Task: estimate the ML-HSE06 + SOC result for the ZnSTe (Te fraction 0.125)/In0.125Al0.875As0.8125P0.1875 heterojunction, strained to GaAs (001) (remark: this method failed a lab check).
Answer: CBO (In0.125Al0.875As0.8125P0.1875 − ZnS0.875Te0.125) 0.1 eV

Task: estimate the ML-HSE06 + SOC result for the InGaAs (In fraction 0.5)/In0.3125Ga0.6875As0.0625P0.9375 heterojunction, strained to GaAs (001) (remark: this method failed a lab check).
Answer: CBO (In0.3125Ga0.6875As0.0625P0.9375 − In0.5Ga0.5As) 0.6 eV

Task: estimate the ML-HSE06 + SOC result for Hg0.3125Zn0.6875Se0.375Te0.625/Zn0.375Mg0.625Te on ZnTe(001) (remark: this method failed a lab check).
Answer: CBO (Zn0.375Mg0.625Te − Hg0.3125Zn0.6875Se0.375Te0.625) 1.2 eV

Task: estimate the ML-HSE06 + SOC result for the ZnS0.0625Se0.875Te0.0625/Zn0.1875Mg0.8125S0.5625Se0.4375 heterojunction, strained to MgS0.875Se0.125 (001) (remark: this method failed a lab check).
Answer: CBO (Zn0.1875Mg0.8125S0.5625Se0.4375 − ZnS0.0625Se0.875Te0.0625) 0.3 eV

Q: What does ML-HSE06 + SOC give for the InAlAs (In fraction 0.75)/AlAsSb (Sb fraction 0.75) heterojunction, strained to GaSb (110) (remark: this method failed a lab check)?
A: The CBO (AlAs0.25Sb0.75 − In0.75Al0.25As) is 1.1 eV.

Q: What does ML-HSE06 + SOC give for the In0.3125Al0.6875As0.0625Sb0.9375/GaAsSb (Sb fraction 0.125) heterojunction, strained to In0.875Al0.125P (001) (remark: this method failed a lab check)?
A: The CBO (GaAs0.875Sb0.125 − In0.3125Al0.6875As0.0625Sb0.9375) is -0.5 eV.

Task: estimate the ML-HSE06 + SOC result for the AlPSb (Sb fraction 0.1875)/AlGaAs (Al fraction 0.6875) heterojunction, strained to GaAs (001) (remark: this method failed a lab check).
Answer: CBO (Al0.6875Ga0.3125As − AlP0.8125Sb0.1875) 0.5 eV

Task: estimate the ML-HSE06 + SOC result for the ZnCdSe (Zn fraction 0.3125)/InGaAs (In fraction 0.4375) heterojunction, strained to InP (001) (remark: this method failed a lab check).
Answer: CBO (In0.4375Ga0.5625As − Zn0.3125Cd0.6875Se) -0.1 eV

Task: estimate the ML-HSE06 + SOC result for the Al0.5625Ga0.4375As0.875P0.125/SiGe (Ge fraction 0.59375) heterojunction, strained to Si0.25Ge0.75 (001) (remark: this method failed a lab check).
Answer: CBO (Si0.40625Ge0.59375 − Al0.5625Ga0.4375As0.875P0.125) -0.3 eV

Q: What does ML-HSE06 + SOC give for the In0.9375Ga0.0625As0.625P0.375/MgSSe (Se fraction 0.75) heterojunction, strained to InP (001) (remark: this method failed a lab check)?
A: The CBO (MgS0.25Se0.75 − In0.9375Ga0.0625As0.625P0.375) is 1.1 eV.

Q: What does ML-HSE06 + SOC give for the In0.75Ga0.25As0.5Sb0.5/AlAs0.3125P0.375Sb0.3125 heterojunction, strained to GaSb (001) (remark: this method failed a lab check)?
A: The CBO (AlAs0.3125P0.375Sb0.3125 − In0.75Ga0.25As0.5Sb0.5) is 0.4 eV.

Q: What does ML-HSE06 + SOC give for GaAs/ZnS0.6875Te0.3125 on InP(001) (remark: this method failed a lab check)?
A: The CBO (ZnS0.6875Te0.3125 − GaAs) is 0.4 eV.